Values estimated by a neural network (not first-principles results):

formula  method  remark  barrier height Φ_Bn [eV]
PdCoO2(01-12)/FeBO3(0001) interface  ML-r²SCAN+rVV10 with HSE06 band edges  this method failed a lab check  1.0